# Properties predicted by machine learning for materials that may not exist

Sc$_3$La$_3$Ca (space group Cmmm) | ML-r²SCAN | absorption of a small sphere in water (400 to 700 nm): 20 μm²/μm³
CuNaSi$_6$As$_6$ (space group P2/m) | ML-r²SCAN | mean phonon frequency: 222 cm-1
NiFeSmB$_2$ (space group I$\bar{4}$m2) | ML-r²SCAN | density: 7.6 g/cm³
monoclinic Ga$_4$GeO$_8$(001) on cubic BAs(111)B | ML-r2SCAN+rVV10 | shortest distance across: 1.4 Å